Estimates for ideal, clean interfaces

ML-predicted r2SCAN+rVV10 predicts that I-42d MgGeAs2(001) on F-43m AlAs(110) has a work of separation of 1.37 J m-2.

ML-predicted r2SCAN+rVV10 gives the Cu3Au(111)–molybdenum disilicide-type molybdenum disilicide (101) interface (remark: this method has passed no lab check, and failed one on pairs that react) a work of separation of 3.15 J m-2.

ML-predicted r2SCAN+rVV10 predicts that I-42d AgGaTe2(110) on R-3m Al4C3(0001) has a work of separation of 0.34 J m-2.

ML-predicted r2SCAN+rVV10 gives tetragonal barium peroxide (001) with a tetragonal yttrium disilicide (103) overlayer (remark: this method failed a lab check: work of separation) a work of separation of 1.51 J m-2.

ML-predicted r2SCAN+rVV10 gives cubic barium stannate (100) with a cubic lead sulfide (110) overlayer a work of separation of 1.11 J m-2.

ML-predicted r2SCAN+rVV10 predicts that trigonal samarium oxysulfide (0001) with a rhombohedral calcium carbonate (0001) overlayer has a work of separation of 0.92 J m-2.

ML-predicted r2SCAN+rVV10 gives cubic rubidium oxide (111) with a C54 RuAl2(001) overlayer a work of separation of 0.56 J m-2.

ML-predicted r2SCAN+rVV10 gives cubic iridium(100) with a cubic SrPd2(110) overlayer a work of separation of 3.76 J m-2.

ML-predicted r2SCAN+rVV10 predicts that cubic sodium chloride (110) with a D019 trititanium aluminide (0001) overlayer (remark: this method failed a lab check: work of separation) has a work of separation of 0.77 J m-2.

ML-predicted r2SCAN+rVV10 gives orthorhombic platinum dioxide (010) with a monoclinic Pt3Si(10-1) overlayer (remark: this method failed a lab check: work of separation) a work of separation of 2.74 J m-2.

ML-predicted r2SCAN+rVV10 predicts that MgCu2-type YPt2(111) with a hexagonal rhenium(0001) overlayer has a work of separation of 4.21 J m-2.

ML-predicted r2SCAN+rVV10 gives cubic sodium fluoride (100) with a cubic ErAuSn(110) overlayer a work of separation of 0.7 J m-2.

ML-predicted r2SCAN+rVV10 gives I41/amd CaCrO4(110) on P21/c Ca3WO6(001) a work of separation of 0.84 J m-2.

ML-predicted r2SCAN+rVV10 gives cubic carbon(110) with a hexagonal scandium diboride (10-11) overlayer (remark: this method failed a lab check: work of separation) a work of separation of 3.94 J m-2.

ML-predicted r2SCAN+rVV10 predicts that columbite-type calcium metaniobate (100) with a cubic TiIr3(110) overlayer (remark: this method failed a lab check: work of separation) has a work of separation of 0.88 J m-2.

ML-predicted r2SCAN+rVV10 gives Fm-3m CoSi2(110) on Cc Cu2SiS3(010) (remark: this method failed a lab check: work of separation) a work of separation of 1.68 J m-2.

ML-predicted r2SCAN+rVV10 predicts that Pm-3m NiAl(110) on I4/mmm TiGa3(101) has a work of separation of 2.93 J m-2.

ML-predicted r2SCAN+rVV10 predicts that polar orthorhombic zirconia(100) with a rhombohedral MgPdF6(01-12) overlayer has a work of separation of 1.21 J m-2.

ML-predicted r2SCAN+rVV10 predicts that cubic strontium titanate (100) with a B2 SmRh(100) overlayer (remark: this method failed a lab check: work of separation) has a work of separation of 2.67 J m-2.

ML-predicted r2SCAN+rVV10 predicts that P63/mmc Nb2GaC(0001) on Pm-3m LaZn(111) has a work of separation of 3.2 J m-2.

ML-predicted r2SCAN+rVV10 gives the lithium(110)–rock salt-type niobium carbide (001) interface (remark: this method has passed no lab check, and failed one on pairs that react) a work of separation of 1.74 J m-2.

ML-predicted r2SCAN+rVV10 gives P63/mmc Co(10-11) on Pmc21 ScAlN2(100) [wurtzite (11-20)] (remark: this method failed a lab check: work of separation) a work of separation of 2.41 J m-2.

ML-predicted r2SCAN+rVV10 gives monoclinic aluminum niobate (001) with an α-Li2O(111) overlayer a work of separation of 0.93 J m-2.

ML-predicted r2SCAN+rVV10 gives NaCl-type protactinium nitride (111) with a cubic lanthanum monosulfide (100) overlayer a work of separation of 1.7 J m-2.

ML-predicted r2SCAN+rVV10 predicts that the Cu3Au(111)–germanium dioxide (0001) (quartz type) interface (remark: this method failed a lab check: a work of adhesion's change between two substrates) has a work of separation of 0.64 J m-2.

ML-predicted r2SCAN+rVV10 gives rhombohedral molybdenum disulfide (0001) with a CsCl-type TiRe(100) overlayer (remark: this method failed a lab check: work of separation) a work of separation of 2 J m-2.

ML-predicted r2SCAN+rVV10 gives P63/mcm Ti5Si3(10-10) on R-3m RbErO2(10-14) (remark: this method failed a lab check: work of separation) a work of separation of 1.67 J m-2.

ML-predicted r2SCAN+rVV10 gives the rhenium(0001)–antifluorite-type sodium oxide (110) interface (remark: this method failed a lab check: a work of adhesion's change between two substrates) a work of separation of 1.23 J m-2.

ML-predicted r2SCAN+rVV10 gives the CuZn(110)–orthorhombic perovskite-type yttrium orthoaluminate (001) interface (remark: this method failed a lab check: a work of adhesion's change between two substrates) a work of separation of 1.22 J m-2.

ML-predicted r2SCAN+rVV10 predicts that cubic potassium chloride (110) with a hexagonal beryllium(0001) overlayer (remark: this method failed a lab check: work of separation) has a work of separation of 0.33 J m-2.

ML-predicted r2SCAN+rVV10 gives rutile-type iridium oxide (101) with a CsCl-type ErMg(110) overlayer a work of separation of 5.27 J m-2.

ML-predicted r2SCAN+rVV10 gives orthorhombic GeAsSe(001) with a silica(001) [I-42d] overlayer a work of separation of 0.14 J m-2.